These calculated values have been blurred a little, so none is exact.

We consider a-Ti₀.₅₀Si₀.₅₀/Si (wide contact sample 5, dopant: P_Si, plane 4, site 7, NN: 4 Si), for which the approximate HSE06 with spin–orbit coupling segregation energy from the bulk is about -0.4 eV.
We report the approximate DFT-r2SCAN top of the highest hop in which the guest moves for vacancy-mediated Zn diffusion on the Ru sublattice in hcp Ru as 0.6 eV.
Density functional theory with approximate DFT-HSE06 puts the transition level below conduction band (+1/0) for Cl on O's site next to Fe on Ga's site in β-Ga2O3 (C2/m) at about 1.1 eV.
As for the F interstitial at the interface between GaP and the Si(001) substrate (1.69×10¹⁴ per cm²), the segregation energy (from the interior of Si) with approximate DFT-HSE06 comes out at about -0.3 eV.
The approximate DFT-HSE06 functional places the migration barrier (in all three dimensions) for Liᵢ migration in zinc-blende GaSb (+1 charge state) at about 0.23 eV.
This section concerns a Ga vacancy adjacent to interstitial F in alpha-GaN (remark: v_Ga–F_i(-4) may not be converged; v_Ga–F_i can rearrange into a lower defect; F_i can rearrange into a lower defect), whose binding energy (positive if they attract) (v_Ga(-3) + F_i(-1) → v_Ga–F_i(-4)) in approximate DFT-HSE06 is 0.03 eV.
System: Ga for Ge in the film (site 6, with 7 Ti and 2 Si as neighbours) at a contact of amorphous Ti0.62(Si,Ge)0.38 on Si0.5Ge0.5, sample 4; functional: approximate HSE06 (VASP, unrelaxed, k points: 2); shift of the electron barrier: about 0.05 eV.
When Zn0.1875Cd0.8125Se0.5625Te0.4375/Hg0.625Mg0.375Se on GaSb(001) is treated with approximate HSE06 with spin–orbit coupling, the hole barrier from the first layer into the second is 0.40 eV.
Approximate r²SCAN+rVV10 with HSE06 band edges predicts the valence offset (film less substrate) for rhombohedral ZnPdF₆(011̄2)/rhombohedral InGaZnO₄(112̄0) to be -2.68 eV.
In the approximate DFT-HSE06 description of Mg_Ge or Mg_Si at the Ge/Si(001) interface (1.69×10¹⁴ per cm²), the segregation energy (from the interior of Si) is about -1.0 eV.
We report the approximate DFT-r2SCAN upper bound on the migration barrier (in all three dimensions) for Geᵢ migration in zircon-type HfO₄Si (neutral) (remark: The lowest form's or the saddle's largest moves, in the smaller cell and then in HSE06, add up to over 0.8 Å, so HSE06's value is less sure) as 1.3 eV.
